Estimated by a model fitted to DFT

According to ML-estimated r²SCAN+rVV10, Fd-3m LaRu2(100) on P42/mnm MoO2(100) has a work of separation of 2.3 J/m².
According to ML-estimated r²SCAN+rVV10, Fm-3m Rb2O(110) on a P4_2/mnm SnO2(100) substrate has a work of separation of 1 J/m².
At the ML-estimated r²SCAN+rVV10 level, R-3m RbLaO2(10-14) on a Cmce P(010) substrate shows a work of separation of 0.5 J/m².
According to ML-estimated r²SCAN+rVV10, P4/mmm FeNi(101) on an I-42d CaGeN2(100) substrate (remark: this method failed a lab check: work of separation) has a work of separation of 3.6 J/m².
According to ML-estimated r²SCAN+rVV10, P6_3/mmc Sr(10-11) on an Im-3m V(110) substrate has a work of separation of 1.8 J/m².
According to ML-estimated r²SCAN+rVV10, Im-3m Fe(110) on Pbcn W2C(101) has a work of separation of 4.4 J/m².
At the ML-estimated r²SCAN+rVV10 level, Pm-3m SrTiO3(110) on a Fddd Ag2SO4(001) substrate shows a work of separation of 1.1 J/m².
At the ML-estimated r²SCAN+rVV10 level, Fm-3m Co2FeAl(100) on P-3m1 TiS2(0001) (remark: this method failed a lab check: work of separation) shows a work of separation of 2.3 J/m².
At the ML-estimated r²SCAN+rVV10 level, P4_2/mnm GeO2(100) on an I4/mmm Ba2SnO4(001) substrate shows a work of separation of 0.4 J/m².
At the ML-estimated r²SCAN+rVV10 level, P-3m1 SnS2(0001) on a F-43m BP(111)B substrate shows a work of separation of 0.7 J/m².
At the ML-estimated r²SCAN+rVV10 level, Pnma LaAsTe(001) on I4/mmm Ba4As2O(001) shows a work of separation of 0.8 J/m².
At the ML-estimated r²SCAN+rVV10 level, Fd-3m YPt2(110) on a P6_3/mmc Mo2GaC(0001) substrate shows a work of separation of 4.1 J/m².
At the ML-estimated r²SCAN+rVV10 level, F-43m AlAs(110) on a Fm-3m SrS(100) substrate shows a work of separation of 0.4 J/m².
According to ML-estimated r²SCAN+rVV10, Pm-3m LaZn(111) on a P4/mmm CoPt(001) substrate has a work of separation of 3.6 J/m².
At the ML-estimated r²SCAN+rVV10 level, P-3m1 Hf2N2S(0001) on I-42m Cu2ZnGeS4(001) shows a work of separation of 0.8 J/m².
According to ML-estimated r²SCAN+rVV10, Cmcm ZrTe5(010) on a Pnma YCuS2(001) substrate (remark: this method failed a lab check: work of separation) has a work of separation of 0.5 J/m².
According to ML-estimated r²SCAN+rVV10, TiAl(101) on ZnTiO3(0001) (ilmenite structure) (remark: this method failed a lab check: a work of adhesion's change between two substrates) has a work of separation of 1.8 J/m².
According to ML-estimated r²SCAN+rVV10, P-6m2 WN(10-10) on a P6_3/mmc Ru2B3(10-12) substrate has a work of separation of 2.5 J/m².
According to ML-estimated r²SCAN+rVV10, F-43m GaAs(111)A on a R-3m NaLuS2(0001) substrate has a work of separation of 0.6 J/m².
At the ML-estimated r²SCAN+rVV10 level, P4_2/m PdS(001) on an I4/mmm Ca4Sb2O(001) substrate shows a work of separation of 1.6 J/m².
According to ML-estimated r²SCAN+rVV10, Fm-3m TiC(100) on a Pnma CaH2(001) substrate (remark: this method failed a lab check: work of separation) has a work of separation of 1 J/m².
According to ML-estimated r²SCAN+rVV10, I4/mmm TiH2(101) on a P4/mmm CuAu(110) substrate has a work of separation of 2.2 J/m².
According to ML-estimated r²SCAN+rVV10, Pm-3m KMgH3(100) on an I-4 ZnGa2Se4(100) substrate has a work of separation of 0.2 J/m².
According to ML-estimated r²SCAN+rVV10, I-42d CdSiAs2(101) on a P3m1 CuScS2(11-20) substrate has a work of separation of 0.5 J/m².